At the ML-r2SCAN level, SnBeF4 [Pnma] shows a bulk modulus of 23.8 GPa.